Values estimated by a neural network for possibly hypothetical materials (not calculations).

Calculations on Na5Te8 (C2/m, No. 12) with ML-r²SCAN yield an electron-phonon resistivity at 300 K of 99 uOhm cm. Calculations on Pd3P4 (C2/m, No. 12) with ML-r²SCAN yield an electron-phonon resistivity at 300 K of 33.3 uOhm cm. With ML-PBEsol with spin–orbit coupling, we obtain for Ta8Ru (P-31m) an electron-phonon resistivity at 300 K of 18.6 uOhm cm. Calculations on Ge5Te6 (R-3m, No. 166) with ML-PBEsol with spin–orbit coupling yield an electron-phonon resistivity at 300 K of 70 uOhm cm. Calculations on ZnSnSb2 (R32, No. 155) with ML-r²SCAN yield an electron-phonon resistivity at 300 K of 51 uOhm cm. Calculations on RhGeSbTe (R3m, No. 160) with ML-r²SCAN yield an electron-phonon resistivity at 300 K of 50 uOhm cm. Calculations on SrCa7Si8Rh8 (R3) with ML-PBEsol with spin–orbit coupling yield an electron-phonon resistivity at 300 K of 93 uOhm cm. With ML-r²SCAN, we obtain for HoRhSi (Pnma, No. 62) an electron-phonon resistivity at 300 K of 48 uOhm cm. With ML-r²SCAN, we obtain for Ca5Cr3 (I4/mmm, No. 139) an electron-phonon resistivity at 300 K of 48 uOhm cm. Calculations on TaNi2 (Cmcm, No. 63) with ML-PBEsol with spin–orbit coupling yield an electron-phonon resistivity at 300 K of 24.9 uOhm cm. With ML-GGA-PBEsol, we obtain for NiSiTe (R-3m, No. 166) an electron-phonon resistivity at 300 K of 22.8 uOhm cm. With ML-GGA-PBEsol, we obtain for NiPt3 (Pm-3m, No. 221) an electron-phonon resistivity at 300 K of 10.6 uOhm cm. Calculations on Ca3La2Tm3InAu8 (P1, No. 1) with ML-r²SCAN yield an electron-phonon resistivity at 300 K of 62 uOhm cm. With ML-GGA-PBEsol, we obtain for TiCo6Ge6 (P6/mmm, No. 191) an electron-phonon resistivity at 300 K of 33.2 uOhm cm. With ML-r²SCAN, we obtain for BaRh9Al4 (I4/mcm) an electron-phonon resistivity at 300 K of 55 uOhm cm. With ML-PBEsol with spin–orbit coupling, we obtain for Y3C (P6322, No. 182) an electron-phonon resistivity at 300 K of 130 uOhm cm.